Estimated by a model fitted to DFT

rhombohedral copper indium oxide (11-20) on tetragonal strontium disulfide (112) by estimated r2SCAN+rVV10 => work of separation 1.04 J/m^2
WC-type molybdenum phosphide (10-11) on orthorhombic zirconium monosilicide (111) by estimated r2SCAN+rVV10 => work of separation 3.4 J/m^2
γ′-Cu3Al(100) on cubic Mo3Ga(110) by estimated r2SCAN+rVV10 => work of separation 4.26 J/m^2
hexagonal Zr5Si3(0001) on cubic nickel monoaluminide (111) by estimated r2SCAN+rVV10 => work of separation 3.7 J/m^2
titanium disilicide (001) (Cmcm) on trigonal silver subfluoride (10-10) by estimated r2SCAN+rVV10 => work of separation 2.21 J/m^2
orthorhombic thorium diselenide (001) on orthorhombic Sr3As4(010) by estimated r2SCAN+rVV10 => work of separation 1 J/m^2
L12 ScRh3(110) on trigonal calcium iodide (0001) by estimated r2SCAN+rVV10 (remark: this method failed a lab check: work of separation) => work of separation 0.65 J/m^2
trigonal hafnium diselenide (0001) on rhombohedral NaInS2(10-11) by estimated r2SCAN+rVV10 => work of separation 0.23 J/m^2
tetragonal Cr5B3(001) on hexagonal yttrium diboride (11-20) by estimated r2SCAN+rVV10 => work of separation 4.55 J/m^2
Fm-3m ScS(100) on Fm-3m LaP(100) by estimated r2SCAN+rVV10 (remark: this method failed a lab check: work of separation) => work of separation 0.82 J/m^2
WC-type molybdenum phosphide (10-11) on CrB-type nickel monoboride (010) by estimated r2SCAN+rVV10 => work of separation 3.43 J/m^2
B2 TiRe(100) on WC-type zirconium monotelluride (10-10) by estimated r2SCAN+rVV10 => work of separation 1.86 J/m^2